Estimated by a model fitted to DFT

According to ML-predicted HSE06 hybrid DFT, Mn$_{\mathrm{i}}$ migration in hexagonal SiC (silicon carbide) (space group P6$_{3}$mc, No. 186) (4H, 2+ charge state) has a migration barrier of 2.7 eV.